Zr2Ni6Pt in C2/m, (130) surface by ML-r2SCAN => work function 4.2 eV
Ni2Pt8Te(100) slab in C2/m by ML-r2SCAN => work function 4.8 eV
AuRh8NbSr6(100) slab in C2/m by ML-r2SCAN => work function 2.7 eV
Ca3MgCu3 in P21/m, (012) surface by ML-r2SCAN => work function 2.9 eV
Sn3Nb2Ti3(10-11) slab in P63/mcm by ML-r2SCAN => work function 4.0 eV
Ag3Sb in Pmmn, (111) surface by ML-r2SCAN+rVV10 => work function 4.5 eV
RhLa5Te4(11-21) slab in P6/mmm by ML-r2SCAN+rVV10 => work function 2.9 eV
NbTi5C4(20-1) slab in C2/m by ML-PBEsol => work function 3.8 eV
Tl4Pt4Ba3(001) slab in Immm by ML-r2SCAN => work function 3.0 eV
SnPd7(010) slab in C2/m by ML-PBEsol => work function 5.0 eV
In6Se7(10-1) slab in P21/m by ML-r2SCAN => work function 4.9 eV
ordered Mg2Al0.5Ga0.5N(101) slab in Pmmn by ML-r2SCAN => work function 3.4 eV
Zr2O(100) slab in I41/amd by ML-r2SCAN => work function 3.1 eV
Pd2ReAl12Ho2(110) slab in Imma by ML-r2SCAN => work function 4.2 eV
Cu3Zn6Al2Sc3(103) slab in I4/mmm by ML-r2SCAN => work function 3.9 eV
CoTi5N6 in C2/m, (11-1) surface by ML-r2SCAN => work function 3.2 eV
W3Si2 in Cmmm, (041) surface by ML-r2SCAN => work function 4.6 eV
V2BeSi3 in C2221, (130) surface by ML-r2SCAN => work function 4.3 eV
Fe5Tc(20-1) slab in C2/m by ML-PBEsol => work function 4.4 eV
Hf4BN3(0001) slab in P63/mmc by ML-r2SCAN => work function 4.6 eV
Ta2Mo3 in P63/mmc, (10-11) surface by ML-r2SCAN => work function 4.1 eV
Sc2HfP3 in C2/m, (201) surface by ML-r2SCAN => work function 3.5 eV
Nb3OsY2(10-11) slab in R-3m by ML-r2SCAN => work function 2.8 eV
PdSn3Ag4Hf5Cs7(12-30) slab in P3 by ML-r2SCAN => work function 2.0 eV